Crystal & Symmetry & Functional & Result \\
\hline
GdHfO₂N & Pnma & ML-hybrid DFT (HSE06) & estimated band gap 3.40 eV \\
SnSbTe₃ & P2₁/m & ML-r2SCAN+rVV10 & formation energy -0.16 eV/atom \\